Estimates for ideal, clean interfaces

| crystal | functional | remark | work of separation [J/m²] |
|---|---|---|---|
| LaPt$_{2}$(100) (Fd$\bar{3}$m)/CaZrO$_{3}$(010) (Pnma) | surrogate r2SCAN+rVV10 | this method failed a lab check: work of separation | 2.2 |